{"compound": "ordered Cs1.5Na0.5ZnCl4", "space_group": "P-31c", "method": "ML-DFT (r2SCAN)", "distance to the next conduction band [eV]": 0.81}
{"compound": "I4/m Ba2CaWO6(001) on Fm-3m Ni(111)", "method": "ML-r²SCAN+rVV10", "shortest distance across [Å]": 1.95}